Estimates, from a fitted model

What's the ML-estimated elastic stiffness constant C44 of Mn<sub>3.52</sub>Ge<sub>0.48</sub>? It's 260 GPa.